Learned estimates of DFT results for possibly hypothetical materials.

a (110)-oriented lanthanum oxide surface in Cmcm was studied in ML-r²SCAN, where its ionisation energy equals 4.65 eV.

Se on As's site in KCu4AsS4 in P21 (in the growth that favours it most) was studied in ML-r2SCAN with HSE06 band edges (remark: further charges may be stable), where its formation energy ΔE_f with the Fermi level at the center of the bandgap equals 1.76 eV.

H30O29PtS3Sb2 in C2/c was studied in ML-r2SCAN+rVV10, where its incompressibility equals 26.9 GPa.

In8Ag8Te4Se9S3 in P4 was studied in ML-r²SCAN, where its incompressibility equals 43.5 GPa.